Estimates, from a fitted model

Each compound, then its ML-estimated Debye temperature [kelvin]
NaAl0.99Ga0.01Si (space group No. 129) 377
O4.09Tc0.91Si3 (space group I4/mcm) 537
YbFe2 (space group No. 194) 271
Ta0.04Mo0.96B2 760
Pr0.98Nd0.02O5.87 254
YbZn6 (space group No. 197) 315
SiMo5O2 388
Mn1.978S0.172Ir5B2 298
HoAlAu 252
MgRuSb 309
SrCu2As1.8Sb0.2 238
Rb2Fe3Ge3 199
Tl(NiMo)2 278
TbZnGe 323
Ta4W 275
MgI 183